ML estimates:

1. a-Mg–S (43 at.% Mg and 57 at.% S): ML-r2SCAN+rVV10 (remark: a learned potential made the glass) formation energy relative to the pure elements -1.51 eV/atom
2. Cd3Pd–ZrO2 interface: ML-r2SCAN (remark: a learned potential made the glass) unrelaxed work of adhesion 0.60 J/m^2